Surrogate-model predictions

{"compound": "SrPd2(111) [Fd-3m]/SrHg(111) [Pm-3m]", "method": "ML-r2SCAN+rVV10", "W_sep [J/m2]": 1.97}
{"compound": "VP(10-10) [P63/mmc]/CaHCl(001) [P4/nmm]", "method": "ML-r2SCAN+rVV10", "remark": "this method failed a lab check: work of separation", "W_sep [J/m2]": 0.2}
{"compound": "CdAs2(110) [I4122]/ZnPtF6(01-12) [R-3]", "method": "ML-r2SCAN+rVV10", "W_sep [J/m2]": 0.94}
{"compound": "NaBr(100) [Fm-3m]/TlCl(110) [Pm-3m]", "method": "ML-r2SCAN+rVV10", "W_sep [J/m2]": 0.25}
{"compound": "Fm-3m ThGe(100) on P42/mnm CrO2(100)", "method": "ML-r2SCAN+rVV10", "W_sep [J/m2]": 2.54}
{"compound": "PdHg(101) [P4/mmm]/Ti3AlC(111) [Pm-3m]", "method": "ML-r2SCAN+rVV10", "W_sep [J/m2]": 3.19}
{"compound": "V3Ge(100) [Pm-3n]/NdSe(100) [Fm-3m]", "method": "ML-r2SCAN+rVV10", "W_sep [J/m2]": 1.98}
{"compound": "P63/mmc Ru(10-11) on P42/ncm AuI(001)", "method": "ML-r2SCAN+rVV10", "remark": "this method failed a lab check: work of separation", "W_sep [J/m2]": 1.29}
{"compound": "YVO4(110) [I41/amd]/SrAu2O4(100) [I41/a]", "method": "ML-r2SCAN+rVV10", "W_sep [J/m2]": 1.96}
{"compound": "Ag2SiO3(001) [P212121]/MgTe2(100) [Pa-3]", "method": "ML-r2SCAN+rVV10", "W_sep [J/m2]": 1.08}
{"compound": "Be(0001)–Mn5Si3-structured Ti5Si3(10−10) interface", "method": "ML-r2SCAN+rVV10", "remark": "this method has passed no lab check, and failed one on pairs that react", "W_sep [J/m2]": 3.15}
{"compound": "F-43m GaP(110) on Pnma GdGaO3(100)", "method": "ML-r2SCAN+rVV10", "W_sep [J/m2]": 1.59}
{"compound": "Na2HgO2(110) [I4/mmm]/Si2CN4(100) [Aea2]", "method": "ML-r2SCAN+rVV10", "W_sep [J/m2]": 1.67}
{"compound": "Nb3Si2(110) [P4/mbm]/Rb2ZnCl4(001) [Pnma]", "method": "ML-r2SCAN+rVV10", "remark": "this method failed a lab check: work of separation", "W_sep [J/m2]": 0.81}
{"compound": "R-3m NaLuS2(10-14) on F-43m ZnSe(100)", "method": "ML-r2SCAN+rVV10", "W_sep [J/m2]": 0.82}
{"compound": "P63/m Nb3Se4(10-10) on P3121 GeO2(01-11)", "method": "ML-r2SCAN+rVV10", "remark": "this method failed a lab check: work of separation", "W_sep [J/m2]": 1.85}